triclinic C12H21LiO4 (space group P1, No. 1) by ML-r²SCAN+rVV10 shifted to the HSE06 gap => V-number 61